Machine-learning estimates for known or invented materials (not calculations).

Q: What does ML-PBEsol + SOC give for Mn2Al2B (space group Cmcm)?
A: The resistivity ρ at 300 K is 51 micro-ohm cm.